A fitted model's guesses for real and hypothetical materials (not simulated directly)

Calculations on SrCa2La3Si6Au6 in P-3m1 with ML-r2SCAN yield a lowest principal unscreened plasma frequency of 1.3 eV.